Values estimated by a neural network for materials that may not exist (not first-principles results).

Calculations on amorphous Zr-doped HfO2 (14 cation % Zr) with ML-DFT-r2SCAN (remark: a learned potential made the glass) yield a total dielectric constant (electronic + ionic) of 20.0.
Calculations on tetragonal Pd4Rh2GeSb3 (P-4m2) with ML-DFT-r2SCAN yield an estimated Eg of 0.00 eV.
Calculations on crystalline TaVN2/a-HfO2 with ML-DFT-r2SCAN (remark: a learned potential made the glass) yield an unrelaxed work of separation of 2.37 J/m^2.
With ML-HSE06+D3, we obtain for CsBaSb (P4/nmm) an estimated Eg of 1.57 eV.
Calculations on tetragonal Hf10Nb2Te4Mo (P-4m2) with ML-MS2 yield a bulk modulus B0 of 121 GPa.
Calculations on F on Te's site in Te2SO7 (Pmn21) with ML-DFT-HSE06 (remark: further charges may be stable) yield a transition level ε(+/0) measured from the VBM of 1.16 eV.
With ML-DFT-HSE06, we obtain for the (001) face of tetragonal Bi2O9S2 (P4_12_12) (from the bulk band edges) an IP of 8.11 eV.
Calculations on the AuIn2/β-Ga2O3 (100) interface with ML-r2SCAN with HSE06 band edges (remark: this method failed a lab check) yield an Ec − EF at the interface of 0.42 eV.